Provenance: each value below was estimated by a machine-learned model emulating the named method, and none was calculated or measured. Some random noise has been added.

The surrogate r2SCAN+rVV10 value of the interfacial work of separation for Sn(100) on V-ended cubic perovskite-type SrVO3(001) with an amount of S equivalent to 0.62 ML between them (remark: this method has passed no lab check, and failed one on pairs that react) is 1.1 J/m².
Here the relaxed separation work for Pd(001) on PtCoO2(11-20) (delafossite structure) with Mg at 9.2 atoms per nm² trapped beneath the film (remark: not checked against measurements) is given by surrogate r2SCAN as 2.4 J/m2.
The surrogate r2SCAN+rVV10 number for the work of separation (relaxed separated slabs minus the joined interface, per unit area, with the impurity on its preferred side) of HfO2(101) (tetragonal zirconia structure) covered first with O at a dose of 8.9e14 cm^-2 and then with Pd(111) (remark: this method failed a lab check: a work of adhesion's change between two substrates) is about 0.7 J/m2.
Our surrogate r2SCAN estimate of the work of separation for the Tl(0001)/ζ-Fe2N-type Mo2C(110) interface with Cl at a coverage of 1.18 ML (remark: not checked against measurements) is about 0.90 J/m2.
The value we adopt for the surrogate r2SCAN impurity-modified work of separation of rhombohedral perovskite-type LaAlO3(10-14) coated with Ag(111), with 1.2e15 atoms/cm² of Mg at the boundary (remark: not checked against measurements) is 1.10 J/m².
The short answer is that the surrogate r2SCAN work of adhesion (energy per area to part the interface into relaxed surfaces, leaving the impurity where the energy is lower) for La2SiO5(-101) (X1 oxyorthosilicate structure) coated with In(101), with 1.3e15 atoms/cm² of F at the boundary (remark: not checked against measurements) is 0.9 J/m2.
If you need the interfacial work of separation for the Ta(110)/Ti-ended Ti2AlN(0001) (211 MAX structure) interface after the addition of 13.1 atoms/nm² of Mn (remark: this method has passed no lab check, and failed one on pairs that react), surrogate r2SCAN+rVV10 gives 5.5 J/m2.
Turning to the Al(111)/B-ended aluminium diboride-type HfB2(0001) junction incorporating a sheet density of 6.7e14 F atoms per cm² (remark: not checked against measurements), the surrogate r2SCAN relaxed film-substrate work of separation amounts to 2.2 J/m2.
For reference, the surrogate r2SCAN+rVV10 relaxed film-substrate work of separation for Bi(0001) bonded to La2O3(0001) (A-type sesquioxide structure) with a sheet density of 6.7e14 Ti atoms per cm² in between (remark: this method failed a lab check: a work of adhesion's change between two substrates) is 1.1 J/m².
The surrogate r2SCAN result for the relaxed work of adhesion of rutile-type MgF2(101) covered first with F at a coverage of 0.82 ML and then with Rh(111) (remark: not checked against measurements) is 0.0 J/m².
Note that the surrogate r2SCAN+rVV10 relaxed film-substrate work of separation for the CoAl(110)/rock salt-type MgO(001) interface with a sheet density of 9.5e14 N atoms per cm² (remark: this method failed a lab check: a work of adhesion's change between two substrates) is 1.4 J/m².
Q: What is the surrogate r2SCAN work of separation (relaxed separated slabs minus the joined interface, per unit area, with the impurity on its preferred side) for the Ag(111)/SiO2(001) (α-cristobalite structure) stack with S at 0.20 monolayer coverage between the layers (remark: not checked against measurements)? A: about 1.3 J/m².
Going by surrogate r2SCAN+rVV10, the relaxed separation work (lower of the values for leaving the impurity on the film or on the substrate) for the Au(111)/baryte-type BaSO4(100) boundary decorated with H impurities at 6.1e14 cm⁻² (remark: this method failed a lab check: a work of adhesion's change between two substrates) should be about 0.40 J/m2.
The surrogate r2SCAN prediction for the work of adhesion (energy per area to part the interface into relaxed surfaces, leaving the impurity where the energy is lower) of a film of Pd(001) on Pd-ended delafossite-type PdCoO2(0001) with an amount of N equivalent to 0.36 ML at the interface (remark: not checked against measurements) is about 2.9 J/m2.
For Tl(0001) on LiTaO3(10-10) (lithium niobate structure) with Cl at 2.8 atoms per nm² trapped beneath the film (remark: not checked against measurements), the interfacial work of separation (both surfaces relaxed, impurity retained by the one that binds it more strongly) expected from surrogate r2SCAN is 0.3 J/m2.
Going by surrogate r2SCAN+rVV10, the separation energy per unit area (after relaxation, impurity kept on the side that minimizes the energy) for Fe(110)/SrF2(111) (fluorite structure) with a sheet density of 5.8e14 Cl atoms per cm² between film and substrate (remark: this method failed a lab check: a work of adhesion's change between two substrates) should be about 0.3 J/m2.
